Machine-learning estimates, not calculations

carborundum (SiC) (P6_3mc), vacancy-assisted diffusion of substitutional titanium on carbon sites, 4H, -1 charge state
functional: ML-estimated HSE06 hybrid DFT
migration barrier: 4.34 eV

carbon (C) (Fd-3m), migration of the vanadium interstitial, diamond-cubic, +2 charge state
functional: estimated HSE06 hybrid DFT
migration barrier: 2.28 eV